Machine-learning estimates, not calculations

We ran ML-HSE06 on As_Si–P_O in quartz (O2Si) (P3_221) (remark: shallow levels aren't counted) and found that its (+1/0) CTL above the VBM is 2.57 eV.

When Ag_In–As_In in bixbyite In2O3 is calculated with ML-estimated HSE06, the complex binding energy for Ag_In^-1 + As_In^+2 -> (Ag_In–As_In)^+1 (positive means attraction) is 1.3 eV.

When S_i migration in GaN (q = -2) is calculated with ML-predicted r2SCAN, the migration barrier is 1.29 eV.

When V_Ta-mediated Hf_Ta diffusion in bcc Ta is calculated with estimated r2SCAN, the migration barrier is 0.95 eV.

We ran ML-HSE06 on F on O's site next to K on Zr's site in monoclinic ZrO2 (P21/c) (remark: shallow levels aren't counted) and found that its (0/-2) CTL above the VBM is 1.62 eV.

When Ga_O–Cr_i in rutile O2Sn is calculated with estimated HSE06, the complex binding energy for Ga_O^+5 + Cr_i^+3 -> (Ga_O–Cr_i)^+8 (positive means attraction) is -2.86 eV.

When F_O–Zn_Al in rhombohedral perovskite AlLaO3 is calculated with ML-HSE06 (remark: shallow levels aren't counted), the (+1/0) CTL above the VBM is 0.49 eV.

When Fe_i–K_i in zinc-blende GeSi (F-43m) (ordered mixed crystal) is calculated with ML-estimated HSE06, the complex binding energy for neutral pair from neutral constituents (positive means attraction) is 0.19 eV.

When Ta migration by the vacancy mechanism in Ga2O3 (C2/m) (β-phase, on Ga's site, paired with a vacancy of Ga, charge -1) is calculated with surrogate r2SCAN, the migration barrier is 2.65 eV.

When I migration by the interstitial mechanism in TiO2 (P42/mnm) (rutile, charge -1) is calculated with surrogate HSE06, the migration barrier is 1.37 eV.

We ran ML-estimated HSE06 on As on O's site next to a vacancy of O in HfZrO4 (Pc) (an ordered alloy) and found that its complex binding energy for EF at midgap (positive means attraction) is 1.58 eV.

We ran surrogate HSE06 on Se_O–Se_O in HfO2 (Pca2_1) and found that its complex binding energy for Se_O^0 + Se_O^0 -> (Se_O–Se_O)^0 (positive means attraction) is 0.49 eV.

We ran surrogate r2SCAN on V_Zn-mediated La_Zn diffusion in TeZn (q = -1) and found that its migration barrier is 1.63 eV.

When As on O's site next to interstitial Be in rutile GeO2 (P42/mnm) is calculated with ML-predicted HSE06 (remark: shallow levels aren't counted), the (+2/+1) CTL above the VBM is 1.31 eV.

We ran ML-estimated HSE06 on Se_Si–F_i in Si (remark: shallow levels aren't counted) and found that its (+1/0) CTL above the VBM is 1.11 eV.

We ran ML-estimated HSE06 on P_O–Mn_i in C-type O3Sc2 (remark: shallow levels aren't counted) and found that its (+5/+4) CTL above the VBM is 1.71 eV.

When Cd on Sr's site next to Sn on Ti's site in tetragonal SrTiO3 (I4/mcm) is calculated with ML-predicted HSE06, the complex binding energy for neutral pair from neutral constituents (positive means attraction) is -0.08 eV.

We ran ML-HSE06 on Be_Al–Cr_i in corundum (Al2O3) and found that its complex binding energy for Be_Al^-1 + Cr_i^+2 -> (Be_Al–Cr_i)^+1 (positive means attraction) is 1.84 eV.

When Ge_In–Sc_In in InP is calculated with ML-estimated HSE06, the complex binding energy for Ge_In^+1 + Sc_In^0 -> (Ge_In–Sc_In)^+1 (positive means attraction) is 0 eV.

When Au_i migration in zinc-blende BN (q = -1) is calculated with ML-r2SCAN, the migration barrier is 3.02 eV.

When Br_F–Mg_Ca in cubic CaF2 is calculated with surrogate HSE06, the complex binding energy for Br_F^0 + Mg_Ca^0 -> (Br_F–Mg_Ca)^0 (positive means attraction) is 0.81 eV.

When F_S–Si_S in zinc-blende SZn is calculated with ML-predicted HSE06, the complex binding energy for EF at the CBM (positive means attraction) is 0.05 eV.

We ran ML-HSE06 on Hf_In–Re_Ga in CuAu-I ordered As2GaIn (P-4m2) (ordered mixed crystal) (remark: shallow levels aren't counted) and found that its (+2/+1) CTL below the CBM is 0.46 eV.

When V_Si-mediated La_Si diffusion in 3C-CSi (q = -2) is calculated with surrogate r2SCAN, the migration barrier is 4.19 eV.

When Co_i migration in MgO (q = +3) is calculated with estimated HSE06, the migration barrier is 0.97 eV.

We ran ML-estimated r2SCAN on Co_i migration in tetragonal OSn (q = +1) and found that its migration barrier is 0.68 eV.

When C_As–Li_B in cubic AsB is calculated with surrogate HSE06 (remark: shallow levels aren't counted), the (-2/-3) CTL above the VBM is 1.69 eV.

When Na_i–O_i in cubic O3Y2 (Ia-3) is calculated with ML-estimated HSE06, the complex binding energy for Na_i^+1 + O_i^0 -> (Na_i–O_i)^+1 (positive means attraction) is 0.14 eV.

When C_i migration in rhombohedral FOY (q = 0) is calculated with ML-r2SCAN, the migration barrier is 1.56 eV.

We ran ML-estimated HSE06 on a Zn-on-Cd substitution adjacent to vanadium at an interstitial site in CdTe and found that its complex binding energy for neutral pair from neutral constituents (positive means attraction) is 0.11 eV.

When Mn_Zn–Na_Zn in OZn is calculated with ML-predicted HSE06 (remark: shallow levels aren't counted), the (+2/+1) CTL below the CBM is 2.23 eV.

When Mg_Al–Mn_Al in AlN is calculated with estimated HSE06 (remark: shallow levels aren't counted), the (-1/-2) CTL below the CBM is 2.58 eV.